Predictions of a model fitted to DFT for possibly hypothetical materials (not calculations):

Ta-ended aluminium diboride-type TaB2 (0001) covered by Pd (111) was studied in ML-r2SCAN+rVV10 (remark: this method failed a lab check), where its work of separation equals 5.62 J/m². non-crystalline aluminum boron germanium phosphorus oxide (Al0.44B0.42Ge0.11P0.03O1.585) was studied in ML-r2SCAN with HSE06's shift (remark: a learned potential made the glass; this method failed a lab check), where its predicted Tauc gap equals 5.67 eV. NiGa2Zn (110) (space group No. 225) was studied in ML-RPBE, where its adsorption energy of H by RPBE equals 0.17 eV. Ca6AgIn (space group No. 139) was studied in ML-r²SCAN, where its energy of formation equals -0.20 eV per atom. Within ML-HSE06, interstitial O in Ba6HfO8 (space group Fm-3m) (remark: further charges may be stable) is found to have a transition level above valence band (+1/0) of 0.38 eV. SnGe3Se4 (space group Pm) was studied in ML-r2SCAN+rVV10, where its hole mass equals 0.52 m_e. Within ML-r2SCAN+rVV10, the (001) surface of NaCdInSb2 (space group P2/m) is found to have a surface energy of 0.36 J/m². K8Tl3MgNbO3F12 (space group No. 107) was studied in ML-r²SCAN, where its electronic permittivity equals 2.69. Ba3YIn4 (space group No. 123) was studied in ML-PBEsol, where its bulk modulus equals 32.5 GPa. Within an ML model of a dielectric-dependent hybrid+SOC, the BiScO3/BiGaO3 interface, coherently strained to (001)-oriented Sr0.5Pb0.5ZrO3 (remark: this method failed a lab check) is found to have a hole barrier from the first layer into the second of -0.18 eV. Within ML-r2SCAN+rVV10, orthorhombic SrSnO3 (010) covered by zircon-type CaCrO4 (100) (remark: this method failed a lab check) is found to have a work of separation of 0.99 J/m². SrCa24Mg7O32 (space group Fmmm) was studied in ML-r²SCAN, where its predicted band gap equals 4.44 eV.